# Approximate values from a learned model for possibly hypothetical materials

Compound, Space group, Theory, ωp [eV]
SrHfRh2, "P4/mmm, #123", ML-r²SCAN, 4.3
CaPd4Ga8, I4/mmm, ML-r²SCAN, 4.8
Mo3FeB3, "Cmcm, #63", ML-r²SCAN, 3.5
lanthanum nickel dicarbide, "Cc, #9", ML-r²SCAN, 2.4
scandium monotelluride, "Cmcm, #63", ML-r²SCAN, 2.4
LaIr3P, "I4mm, #107", ML-r²SCAN, 3.5
Rh7Ir2, "P-3m1, #164", ML-r²SCAN, 8.7
Ce3Sb2S, "Immm, #71", ML-r2SCAN+rVV10, 1.9